formula & symmetry & method & cohesive energy including spin-orbit coupling [eV per atom] \\
\hline
Ta2As & C2/m & ML-r2SCAN & 6.43 \\
SeGa2 & Pnma & ML-r2SCAN & 3.03 \\
tetragonal Sc4VAu3 & P4/mmm & ML-r2SCAN & 4.58 \\
tetragonal La2WCu & P4/mmm & ML-r2SCAN & 4.61 \\